Estimated by a model fitted to DFT

* AlN in P63mc, -2 state of substitutional Hf on the Al sublattice diffusing with a Al vacancy, wurtzite: ML-r2SCAN diffusion barrier 2.75 eV
* monoclinic ZrO2, Lu_Zr–V_Zr pair carrying total charge -5: ML-predicted r2SCAN activation energy for migration 2.63 eV
* 3C-SiC, Cd_C + V_C complex in the 0 charge state: ML-estimated r2SCAN rate-limiting migration barrier 5.1 eV
* CdTe in F-43m, interstitial In atom carrying total charge +1, zinc-blende: ML-r2SCAN long-range migration barrier 0.85 eV